Values estimated by a neural network for real and hypothetical materials.

With ML-r²SCAN with HSE06 band edges, we obtain for a LaPd₃/zinc selenide (110) stack (remark: this method failed a lab check) a Schottky barrier Φ_n of 0.7 eV.
Calculations on a RhGa/silicon(100) stack, with Ge segregation with ML-r²SCAN with HSE06 band edges (remark: this method failed a lab check) yield a Schottky barrier Φ_n of 0.6 eV.